Estimated by a model fitted to DFT

## hexagonal WN(101̄0)/tetragonal Pb₂ZrTiO₆(110) [perovskite (100)] interface
surrogate r2SCAN+rVV10 results
remark: this method failed a lab check: work of separation
work of separation (WoS): 1.63 J m-2

## pyrite-type PdSb₂(111)/orthorhombic PbBr₂(001) interface
surrogate r2SCAN+rVV10 results
remark: this method failed a lab check: work of separation
work of separation (WoS): 0.82 J m-2

## tetragonal SrTiN₂(001)/orthorhombic As₂O₅(100) interface
surrogate r2SCAN+rVV10 results
work of separation (WoS): 2.14 J m-2

## D03 Fe₃Al(111)/tetragonal AgYTe₂(101) interface
surrogate r2SCAN+rVV10 results
remark: this method failed a lab check: work of separation
work of separation (WoS): 1.46 J m-2

## cubic NiAl(110)/hexagonal YCu₅(101̄0) interface
surrogate r2SCAN+rVV10 results
work of separation (WoS): 2.82 J m-2

## Pm-3m PrHg(111) on Im-3m Nb(100)
surrogate r2SCAN+rVV10 results
work of separation (WoS): 2.53 J m-2

## rock-salt TbAs(100)/tetragonal V₅Si₃(100) interface
surrogate r2SCAN+rVV10 results
work of separation (WoS): 2.62 J m-2

## orthorhombic Pt₂Ge₃(100)/orthorhombic Rh₂S₃(010) interface
surrogate r2SCAN+rVV10 results
remark: this method failed a lab check: work of separation
work of separation (WoS): 2.24 J m-2

## tetragonal Pd₄Se(100)/cubic ZnAl₂O₄(110) interface
surrogate r2SCAN+rVV10 results
remark: this method failed a lab check: work of separation
work of separation (WoS): 1.46 J m-2

## Ir(111) on Mo5Si3(101) (W5Si3 structure)
surrogate r2SCAN+rVV10 results
remark: this method has passed no lab check, and failed one on pairs that react
interfacial cleavage energy: 5 J m-2

## cubic LiZn(110)/rhombohedral LiPb(112̄0) interface
surrogate r2SCAN+rVV10 results
work of separation (WoS): 1.39 J m-2

## bcc Cr(100)/hexagonal MoC(112̄0) interface
surrogate r2SCAN+rVV10 results
work of separation (WoS): 4.18 J m-2

## cubic Ir(100)/kagome CoSn(101̄0) interface
surrogate r2SCAN+rVV10 results
work of separation (WoS): 4.69 J m-2

## cubic CoSi(111)/orthorhombic Pt₂Ge₃(100) interface
surrogate r2SCAN+rVV10 results
work of separation (WoS): 3.56 J m-2

## orthorhombic Co₂Si(100)/orthorhombic TlAgTe(001) interface
surrogate r2SCAN+rVV10 results
remark: this method failed a lab check: work of separation
work of separation (WoS): 2.02 J m-2

## cubic TbHg(111)/orthorhombic YAlO₃(110) interface
surrogate r2SCAN+rVV10 results
remark: this method failed a lab check: work of separation
work of separation (WoS): 1.89 J m-2

## rhombohedral LaCuO₃(112̄0)/tetragonal Pb₂ZrTiO₆(110) [perovskite (100)] interface
surrogate r2SCAN+rVV10 results
remark: this method failed a lab check: work of separation
work of separation (WoS): 1.7 J m-2

## oP₁₀-CrB₄(001)/orthorhombic Cu₃Ge(100) interface
surrogate r2SCAN+rVV10 results
work of separation (WoS): 3.54 J m-2

## P63/mmc Tl(10-11) on P-3m1 AgScSe2(10-10)
surrogate r2SCAN+rVV10 results
remark: this method failed a lab check: work of separation
work of separation (WoS): 0.63 J m-2

## orthorhombic Ag₃Sn(100)/D03 LaMg₃(111) interface
surrogate r2SCAN+rVV10 results
work of separation (WoS): 1.94 J m-2

## MoB₂(101̄4)–Rh(001) interface
surrogate r2SCAN+rVV10 results
remark: this method has passed no lab check, and failed one on pairs that react
interfacial cleavage energy: 4.49 J m-2

## rhombohedral CaMgC₂O₆(101̄4)/orthorhombic InPO₄(010) interface
surrogate r2SCAN+rVV10 results
work of separation (WoS): 0.69 J m-2

## orthorhombic PdGe(011)/tetragonal Ir₃Si(001) interface
surrogate r2SCAN+rVV10 results
work of separation (WoS): 3.3 J m-2

## hexagonal Ti₃Se₄(112̄0)/trigonal Ni₂In₃(101̄0) interface
surrogate r2SCAN+rVV10 results
work of separation (WoS): 1.02 J m-2

## cubic LuMg(110)/chalcopyrite ZnSnSb₂(110) interface
surrogate r2SCAN+rVV10 results
remark: this method failed a lab check: work of separation
work of separation (WoS): 1.85 J m-2

## 413 MAX phase AlTi₄N₃(0001)/cubic Ba₃SnO(111) interface
surrogate r2SCAN+rVV10 results
work of separation (WoS): 2.46 J m-2

## hexagonal Sr(101̄0)/hexagonal NbAu₂(101̄0) interface
surrogate r2SCAN+rVV10 results
work of separation (WoS): 2.66 J m-2

## tetragonal BaNb₇O₉(001)/cubic GaP(110) interface
surrogate r2SCAN+rVV10 results
remark: this method failed a lab check: work of separation
work of separation (WoS): 0.75 J m-2

## LaGaO₃(100)–Ti(0001) interface
surrogate r2SCAN+rVV10 results
remark: this method failed a lab check: a work of adhesion's change between two substrates
interfacial cleavage energy: 3.72 J m-2

## MoSi2-type OsAl₂(101)/hexagonal WS₂(0001) interface
surrogate r2SCAN+rVV10 results
work of separation (WoS): 0.63 J m-2

## cubic AcH₂(110)/tetragonal RuIn₃(101) interface
surrogate r2SCAN+rVV10 results
remark: this method failed a lab check: work of separation
work of separation (WoS): 1.78 J m-2

## rock-salt ThSe(100)/A15 Nb₃Au(100) interface
surrogate r2SCAN+rVV10 results
work of separation (WoS): 2.27 J m-2